Approximate values from a learned model (not simulated directly).

Ni8Se2As (C2/m, no. 12) by ML-r2SCAN => imaginary part of the interband dielectric function at 1.5 eV 25.5
Y2Pd8As (Immm, no. 71) by ML-r2SCAN => imaginary part of the interband dielectric function at 1.5 eV 21.9
Cu5Au2Zn4 (C2/m) by ML-r2SCAN => imaginary part of the interband dielectric function at 1.5 eV 8.0
SrPt2SnIr (P4/nmm, no. 129) by ML-r2SCAN => imaginary part of the interband dielectric function at 1.5 eV 25.9
Pt2ClS4 (C2/m, no. 12) by ML-r2SCAN => imaginary part of the interband dielectric function at 1.5 eV 5.35
Mg8AgZn2 (Immm, no. 71) by ML-r2SCAN => imaginary part of the interband dielectric function at 1.5 eV 44.4
Ti2Au9Al (P4/mmm) by ML-r2SCAN => imaginary part of the interband dielectric function at 1.5 eV 24.7
NbHfAl (Imma, no. 74) by ML-r2SCAN => imaginary part of the interband dielectric function at 1.5 eV 28.1
Hf6Sn3C4 (P63/mmc) by ML-r2SCAN => imaginary part of the interband dielectric function at 1.5 eV 19.9
HoBe13Al2Cu10 (C2/m) by ML-r2SCAN => imaginary part of the interband dielectric function at 1.5 eV 21.0
CaLa2Cu3 (P4/mmm, no. 123) by ML-r2SCAN => imaginary part of the interband dielectric function at 1.5 eV 12.3
Ca2Al3CuGe3W3Au (Amm2, no. 38) by ML-r2SCAN => imaginary part of the interband dielectric function at 1.5 eV 20.5
Ca3Hf2O6 (I4/mmm, no. 139) by ML-r2SCAN => imaginary part of the interband dielectric function at 1.5 eV 3.14
BaMg5Pt2 (Immm, no. 71) by ML-r2SCAN => imaginary part of the interband dielectric function at 1.5 eV 18.5
La2Cu6ScAl (I4/mmm, no. 139) by ML-r2SCAN => imaginary part of the interband dielectric function at 1.5 eV 23.8
SrAg2Ga2 (P4/nmm) by ML-r2SCAN => imaginary part of the interband dielectric function at 1.5 eV 21.2
LaRhSiO (P4/nmm, no. 129) by ML-r2SCAN => imaginary part of the interband dielectric function at 1.5 eV 9.8
BaAuZn3 (Pm-3m) by ML-r2SCAN => imaginary part of the interband dielectric function at 1.5 eV 14.5
BeW4Fe (P4/mmm, no. 123) by ML-r2SCAN => imaginary part of the interband dielectric function at 1.5 eV 35.1
Pd5GaAl2 (I4/mmm) by ML-r2SCAN => imaginary part of the interband dielectric function at 1.5 eV 17.3
ScSn4Zn2 (I4/mmm, no. 139) by ML-r2SCAN => imaginary part of the interband dielectric function at 1.5 eV 36.7
Zr4Sb2W (Fmmm) by ML-r2SCAN => imaginary part of the interband dielectric function at 1.5 eV 25.8
Pb3Ge2O (Cmcm, no. 63) by ML-r²SCAN+rVV10 => imaginary part of the interband dielectric function at 1.5 eV 17.1
SrRuPdGe2 (I-4m2) by ML-r2SCAN => imaginary part of the interband dielectric function at 1.5 eV 17.8
Zr2ScTiGeC3 (P1, no. 1) by ML-r2SCAN => imaginary part of the interband dielectric function at 1.5 eV 20.8
Ba3Zn12Co4Au17 (P2/m) by ML-r2SCAN => imaginary part of the interband dielectric function at 1.5 eV 28.2
Sc8PZn4 (R-3m) by ML-r2SCAN => imaginary part of the interband dielectric function at 1.5 eV 22.3
Fe2Rh5Ga (Pbam, no. 55) by ML-r2SCAN => imaginary part of the interband dielectric function at 1.5 eV 42.4
BaAg2AlSe4 (I222, no. 23) by ML-r²SCAN+rVV10 => imaginary part of the interband dielectric function at 1.5 eV 2.47
W2Ca5Co (Amm2) by ML-r2SCAN => imaginary part of the interband dielectric function at 1.5 eV 17.9
Fr2CaZn3F12 (R-3m, no. 166) by ML-r2SCAN => imaginary part of the interband dielectric function at 1.5 eV 1.09
Y3Mg21Al5Si10 (P21/m, no. 11) by ML-r2SCAN => imaginary part of the interband dielectric function at 1.5 eV 31.8